# Learned estimates of DFT results for possibly hypothetical materials (not calculations)

YCu9In4 (I4/mcm); ML-DFT (r2SCAN); Re ε_r at 633 nm wavelength: -10